Rough figures, taken from calculations and perturbed at random

approximate HSE06 predicts that the nearest-neighbour pair of a vacant O site and La at a site normally held by Hf in polar orthorhombic HfO2 has a binding energy of the +2 complex of 0.8 eV.

approximate HSE06 gives the nearest-neighbour pair of the H interstitial and Al at a site normally held by Hf in Hf0.5Zr0.5O2 in hafnia's polar orthorhombic form, with Hf and Zr in alternate (001) planes an energy gain upon Al_Hf(-1) + H_i(+1) → Al_Hf–H_i(0) of 0.95 eV.

approximate HSE06 gives one N atom in an interstitial position in the first coordination shell of Ga at a site normally held by Al in wurtzite AlN in P63mc a Fermi-level-dependent binding energy at the conduction band's bottom of 0.22 eV.

approximate HSE06 predicts that a Si_Ge substitution paired with a vacant Ge site in rutile GeO2 (remark: Si_Ge–v_Ge(-4) may not be converged; Si_Ge–v_Ge can rearrange into a lower defect; v_Ge(-4) may not be converged; v_Ge can rearrange into a lower defect) has a binding energy (positive if they attract) (Si_Ge(0) + v_Ge(-4) → Si_Ge–v_Ge(-4)) of -0.06 eV.

approximate HSE06 gives a single B atom replacing Si and a single Fe interstitial side by side in silicon a binding energy for all-neutral constituents of 1.07 eV.

approximate HSE06 predicts that a H atom at an interstitial site beside Na on the Sn site in alpha-SnO in P4/nmm has a binding energy of the neutral pair of 1.47 eV.

approximate HSE06 gives a single As atom replacing C as a nearest neighbour of substitutional P on the C site in cubic diamond (C) (remark: As_C–P_C(0) has rearranged away from the named sites; the host may rearrange around As_C–P_C(0)) a binding energy (attraction positive) for As_C(0) + P_C(0) → As_C–P_C(0) of 1.71 eV.

approximate HSE06 gives the nearest-neighbour configuration of Ga at an interstitial site and Zn at a site normally held by Ga in β-Ga2O3 a neutral complex dissociation energy of 4.54 eV.

approximate HSE06 predicts that a nearest-neighbor pair of an oxygen vacancy and a vacancy on the oxygen site in α-quartz SiO2 has a neutral complex dissociation energy of 0.56 eV.

approximate HSE06 gives a Ti atom occupying a Mg site next to a missing Mg atom in rock-salt MgO a binding energy for Ti_Mg(+1) + v_Mg(-2) → Ti_Mg–v_Mg(-1) of 1.42 eV.

approximate HSE06 predicts that N on Se's site next to Re on W's site in 2H-WSe2 in P63/mmc (remark: the donor level of Re_W is probably too deep) has a binding energy for all-neutral constituents of 1.06 eV.

approximate HSE06 gives C substituting for N paired with O replacing a N atom in β-Si3N4 (remark: the host may rearrange around O_N(0)) a neutral binding energy of 2.57 eV.